Predictions of a model fitted to DFT for known or invented materials:

We ran ML-r2SCAN+rVV10 on EuAgCdSb2 in P1 and found that its ħω_p (max) is 1.83 eV. When AgAlCl<sub>5</sub> in C2/c is calculated with ML-r2SCAN meta-GGA, the electronic band gap at the r2SCAN level without SOC is 0.63 eV. We ran ML-r2SCAN meta-GGA on Ga5Mo4Ir in P4/mmm and found that its transverse sound velocity is 2.51 km s⁻¹. We ran ML-r2SCAN+U on Ba<sub>2</sub>YNpO<sub>6</sub> in C2/m and found that its cell volume per atom is 16.5 Å³/atom.